None of the values below was calculated or measured; each is a machine-learned estimate of what the named method would yield. Some random noise has been added.

[estimated HSE06] The association energy (energy released on pairing, with all species neutral) for substitutional H on the O site and substitutional W on the Si site side by side in HfSiO4 is 0.34 eV.
If estimated r2SCAN is used for a layer of Ag(001) on a substrate of rhombohedral MoB2-type MoB2(10-14) with 12.8 atoms/nm² of Si sandwiched between them (remark: not checked against measurements), the resulting relaxed separation energy per unit area is 1.2 J/m².
Estimated HSE06 predicts the neutral binding energy (referenced to the two isolated neutral defects, positive if pairing is favoured) for a single Ru interstitial with the Na interstitial as its nearest neighbour in silicon to be about 0.97 eV.
This section concerns an interstitial Ru atom and interstitial Fe on neighbouring sites in BAs, whose defect binding energy (pair and separate parts all uncharged, positive means bound) in estimated HSE06 is 0.91 eV.
